These calculated values have been blurred a little, so none is exact

- β-Si3N4, O-on-N substitution directly beside a single Si vacancy: approximate HSE06 (remark: the host may rearrange around O_N–v_Si(+1); the host may rearrange around O_N–v_Si(0); O_N–v_Si can rearrange into a lower defect) transition level above valence band (+1/0) 0.36 eV
- hafnon (HfSiO4), P on the Si sublattice immediately neighbouring one Y atom in place of a host Hf atom: approximate HSE06 (remark: some electrons of P_Si–Y_Hf(-4) may be the host's own; P_Si–Y_Hf(-4) may not be converged) E(-2/-4) − E_VBM 6.88 eV